Formula & Functional & Remark & Density [g/cm^3] \\
\hline
amorphous O43Hf33Si24 oxide & ML-r2SCAN+rVV10 & a learned potential made the glass & 5.6 \\
amorphous Si63Zr17P10La10 oxide & ML-r2SCAN+rVV10 & a learned potential made the glass & 3.2 \\
non-crystalline Nb26.1Ti2.9O71 & ML-r2SCAN+rVV10 & a learned potential made the glass & 4.1 \\
amorphous Si88Ge7B5 oxynitride with 39% N & ML-r2SCAN+rVV10 & a learned potential made the glass & 2.7 \\
amorphous Ir39Sr31La30 oxide & ML-r2SCAN+rVV10 & a learned potential made the glass & 6.7 \\
non-crystalline Ta–Mg–Si–O (22.1 at.% Ta, 7 at.% Mg, 2.9 at.% Si and 68 at.% O) & ML-r2SCAN+rVV10 & a learned potential made the glass & 6.7 \\
non-crystalline GeAs (atomic ratio Ge:As = 49:51) & ML-r2SCAN+rVV10 & a learned potential made the glass & 5.0 \\
non-crystalline Hf–Al–O (23.6 at.% Hf, 11.6 at.% Al and 64.7 at.% O) & ML-r2SCAN+rVV10 & a learned potential made the glass & 7.9 \\
non-crystalline B32Al8O60 & ML-r2SCAN+rVV10 & a learned potential made the glass & 2.0 \\
non-crystalline Al–Ti–La–O (14.2 at.% Al, 13.8 at.% Ti, 9.3 at.% La and 62.8 at.% O) & ML-r2SCAN+rVV10 & a learned potential made the glass & 4.4 \\
non-crystalline GeAsTeSe (atomic ratio Ge:As:Te:Se = 31:11:12:46) & ML-r2SCAN+rVV10 & a learned potential made the glass & 4.6 \\
non-crystalline Ti29.1B2.7In2.4O65.8 & ML-r2SCAN+rVV10 & a learned potential made the glass & 4.0 \\